Crystal & Method & Remark & Result \\
\hline
K₀.₅Na₀.₅TaO₃/lead metastannate, strained to NdScO₃ (001) & an ML model of a dielectric-dependent hybrid+SOC & this method failed a lab check & conduction band offset of PbSnO₃ with respect to K₀.₅Na₀.₅TaO₃ -0.11 eV \\
lead metastannate/BaHf₀.₂₅Sn₀.₇₅O₃, strained to Ba₀.₅Pb₀.₅SnO₃ (001) & an ML model of a dielectric-dependent hybrid+SOC & this method failed a lab check & conduction band offset of BaHf₀.₂₅Sn₀.₇₅O₃ with respect to PbSnO₃ 0.70 eV \\
LaGa₀.₂₅Y₀.₇₅O₃/barium titanate, strained to SrZr₀.₇₅Sn₀.₂₅O₃ (001) & an ML model of a dielectric-dependent hybrid+SOC & this method failed a lab check & conduction band offset of BaTiO₃ with respect to LaGa₀.₂₅Y₀.₇₅O₃ -3.00 eV \\
strontium zirconate/LaAl₀.₅Sc₀.₅O₃, strained to SrTiO₃ (001) & an ML model of a dielectric-dependent hybrid+SOC & this method failed a lab check & conduction band offset of LaAl₀.₅Sc₀.₅O₃ with respect to SrZrO₃ 0.92 eV \\
PbZr₀.₂₅Ti₀.₇₅O₃/calcium zirconate, strained to PbSnO₃ (001) & an ML model of a dielectric-dependent hybrid+SOC & this method failed a lab check & conduction band offset of CaZrO₃ with respect to PbZr₀.₂₅Ti₀.₇₅O₃ 2.24 eV \\
Ba₀.₅Pb₀.₅Hf₀.₂₅Ge₀.₇₅O₃/potassium tantalate, strained to LSAT (001) & an ML model of a dielectric-dependent hybrid+SOC & this method failed a lab check & conduction band offset of KTaO₃ with respect to Ba₀.₅Pb₀.₅Hf₀.₂₅Ge₀.₇₅O₃ -0.34 eV \\
β-Al0.75Ga1.25O3/β-AlGaO3 on β-Al0.75In0.25GaO3(001) & an ML model of a dielectric-dependent hybrid+SOC & this method failed a lab check & conduction band offset of β-AlGaO₃ with respect to β-Al₀.₇₅Ga₁.₂₅O₃ 0.27 eV \\
lead metastannate/potassium niobate, strained to KTaO₃ (001) & an ML model of a dielectric-dependent hybrid+SOC & this method failed a lab check & conduction band offset of KNbO₃ with respect to PbSnO₃ -0.68 eV \\
β-Al₀.₂₅Ga₁.₇₅O₃/β-Ga₂O₃, strained to β-Al₀.₅Sc₀.₂₅Eu₁.₂₅O₃ (2̄01) & an ML model of a dielectric-dependent hybrid+SOC & this method failed a lab check & conduction band offset of β-Ga₂O₃ with respect to β-Al₀.₂₅Ga₁.₇₅O₃ -0.20 eV \\
lanthanum scandate/sodium antimonate, strained to LaAl₀.₇₅Ga₀.₂₅O₃ (001) & an ML model of a dielectric-dependent hybrid+SOC & this method failed a lab check & conduction band offset of NaSbO₃ with respect to LaScO₃ -3.31 eV \\
Ca₀.₅Pb₀.₅Zr₀.₂₅Ti₀.₇₅O₃/lanthanum scandate, strained to KNb₀.₅Sb₀.₅O₃ (001) & an ML model of a dielectric-dependent hybrid+SOC & this method failed a lab check & conduction band offset of LaScO₃ with respect to Ca₀.₅Pb₀.₅Zr₀.₂₅Ti₀.₇₅O₃ 2.52 eV \\
LaScO3/LaGa0.25Sc0.75O3 on K0.5Ag0.5Nb0.75Sb0.25O3(001) & an ML model of a dielectric-dependent hybrid+SOC & this method failed a lab check & conduction band offset of LaGa₀.₂₅Sc₀.₇₅O₃ with respect to LaScO₃ 0.21 eV \\
Y₀.₅Bi₀.₅LuO₃/SrHf₀.₅Sn₀.₅O₃, strained to BiInO₃ (001) & an ML model of a dielectric-dependent hybrid+SOC & this method failed a lab check & conduction band offset of SrHf₀.₅Sn₀.₅O₃ with respect to Y₀.₅Bi₀.₅LuO₃ 0.90 eV \\
β-In₀.₂₅Ga₁.₇₅O₃/β-Al₁.₂₅Ga₀.₇₅O₃, strained to β-AlGaO₃ (010) & an ML model of a dielectric-dependent hybrid+SOC & this method failed a lab check & conduction band offset of β-Al₁.₂₅Ga₀.₇₅O₃ with respect to β-In₀.₂₅Ga₁.₇₅O₃ 1.68 eV \\
K₀.₅Ag₀.₅NbO₃/potassium tantalate, strained to KNbO₃ (001) & an ML model of a dielectric-dependent hybrid+SOC & this method failed a lab check & conduction band offset of KTaO₃ with respect to K₀.₅Ag₀.₅NbO₃ 0.60 eV \\
β-Al1.5In0.25Ga0.25O3/β-Al0.5In0.5GaO3 on β-Ga2O3(001) & an ML model of a dielectric-dependent hybrid+SOC & this method failed a lab check & conduction band offset of β-Al₀.₅In₀.₅GaO₃ with respect to β-Al₁.₅In₀.₂₅Ga₀.₂₅O₃ -0.89 eV \\
lanthanum yttrium oxide/La₀.₅Bi₀.₅In₀.₅Y₀.₅O₃, strained to Ba₀.₅Pb₀.₅Hf₀.₂₅Sn₀.₇₅O₃ (001) & an ML model of a dielectric-dependent hybrid+SOC & this method failed a lab check & conduction band offset of La₀.₅Bi₀.₅In₀.₅Y₀.₅O₃ with respect to LaYO₃ -2.02 eV \\
NaNbO3/Ba0.5Ca0.5Sn0.75Ti0.25O3 on KNbO3(001) & an ML model of a dielectric-dependent hybrid+SOC & this method failed a lab check & conduction band offset of Ba₀.₅Ca₀.₅Sn₀.₇₅Ti₀.₂₅O₃ with respect to NaNbO₃ 1.39 eV \\
Ba₀.₅Ca₀.₅Zr₀.₇₅Ge₀.₂₅O₃/strontium hafnate, strained to SrHfO₃ (001) & an ML model of a dielectric-dependent hybrid+SOC & this method failed a lab check & conduction band offset of SrHfO₃ with respect to Ba₀.₅Ca₀.₅Zr₀.₇₅Ge₀.₂₅O₃ 0.64 eV \\
β-Al₀.₅In₀.₂₅Ga₁.₂₅O₃/β-Al₁.₅Ga₀.₅O₃, strained to β-Ga₂O₃ (001) & an ML model of a dielectric-dependent hybrid+SOC & this method failed a lab check & conduction band offset of β-Al₁.₅Ga₀.₅O₃ with respect to β-Al₀.₅In₀.₂₅Ga₁.₂₅O₃ 1.07 eV \\
β-Al₀.₂₅In₀.₂₅Ga₁.₅O₃/β-Al₀.₇₅In₀.₅Ga₀.₇₅O₃, strained to β-Al₀.₅Ga₁.₅O₃ (001) & an ML model of a dielectric-dependent hybrid+SOC & this method failed a lab check & conduction band offset of β-Al₀.₇₅In₀.₅Ga₀.₇₅O₃ with respect to β-Al₀.₂₅In₀.₂₅Ga₁.₅O₃ 0.01 eV \\
β-Al₀.₂₅In₀.₂₅Ga₁.₅O₃/β-In₀.₂₅Ga₁.₇₅O₃, strained to β-Al₁.₅In₀.₅O₃ (2̄01) & an ML model of a dielectric-dependent hybrid+SOC & this method failed a lab check & conduction band offset of β-In₀.₂₅Ga₁.₇₅O₃ with respect to β-Al₀.₂₅In₀.₂₅Ga₁.₅O₃ -0.15 eV \\
β-Al₁.₅Ga₀.₅O₃/β-Ga₂O₃, strained to β-Ga₂O₃ (2̄01) & an ML model of a dielectric-dependent hybrid+SOC & this method failed a lab check & conduction band offset of β-Ga₂O₃ with respect to β-Al₁.₅Ga₀.₅O₃ -1.22 eV \\
sodium antimonate/Ca₀.₅Pb₀.₅SnO₃, strained to LaAl₀.₅Lu₀.₅O₃ (001) & an ML model of a dielectric-dependent hybrid+SOC & this method failed a lab check & conduction band offset of Ca₀.₅Pb₀.₅SnO₃ with respect to NaSbO₃ 1.76 eV \\
β-Al0.75In0.25GaO3/β-Al1.25Ga0.75O3 on β-Ga2O3(001) & an ML model of a dielectric-dependent hybrid+SOC & this method failed a lab check & conduction band offset of β-Al₁.₂₅Ga₀.₇₅O₃ with respect to β-Al₀.₇₅In₀.₂₅GaO₃ 0.65 eV \\
KTa₀.₅Sb₀.₅O₃/lanthanum scandate, strained to LaScO₃ (001) & an ML model of a dielectric-dependent hybrid+SOC & this method failed a lab check & conduction band offset of LaScO₃ with respect to KTa₀.₅Sb₀.₅O₃ 1.87 eV \\
BaHf₀.₇₅Ti₀.₂₅O₃/barium stannate, strained to CaZr₀.₇₅Ti₀.₂₅O₃ (001) & an ML model of a dielectric-dependent hybrid+SOC & this method failed a lab check & conduction band offset of BaSnO₃ with respect to BaHf₀.₇₅Ti₀.₂₅O₃ -1.26 eV \\
Ba₀.₅Sr₀.₅Zr₀.₅Ti₀.₅O₃/lanthanum scandate, strained to BaZr₀.₇₅Ti₀.₂₅O₃ (001) & an ML model of a dielectric-dependent hybrid+SOC & this method failed a lab check & conduction band offset of LaScO₃ with respect to Ba₀.₅Sr₀.₅Zr₀.₅Ti₀.₅O₃ 1.89 eV \\
Na₀.₅Ag₀.₅NbO₃/barium titanate, strained to LaScO₃ (001) & an ML model of a dielectric-dependent hybrid+SOC & this method failed a lab check & conduction band offset of BaTiO₃ with respect to Na₀.₅Ag₀.₅NbO₃ 0.28 eV \\
β-Al₀.₇₅In₀.₂₅GaO₃/β-Al₀.₂₅In₀.₅Ga₁.₂₅O₃, strained to β-Ga₂O₃ (001) & an ML model of a dielectric-dependent hybrid+SOC & this method failed a lab check & conduction band offset of β-Al₀.₂₅In₀.₅Ga₁.₂₅O₃ with respect to β-Al₀.₇₅In₀.₂₅GaO₃ -0.63 eV \\
Ba0.5Sr0.5ZrO3/KTaO3 on SrZrO3(001) & an ML model of a dielectric-dependent hybrid+SOC & this method failed a lab check & conduction band offset of KTaO₃ with respect to Ba₀.₅Sr₀.₅ZrO₃ -1.55 eV \\
β-Al₀.₇₅Ga₁.₂₅O₃/β-Al₁.₅Ga₀.₅O₃, strained to β-In₀.₂₅Ga₁.₇₅O₃ (2̄01) & an ML model of a dielectric-dependent hybrid+SOC & this method failed a lab check & conduction band offset of β-Al₁.₅Ga₀.₅O₃ with respect to β-Al₀.₇₅Ga₁.₂₅O₃ 0.61 eV \\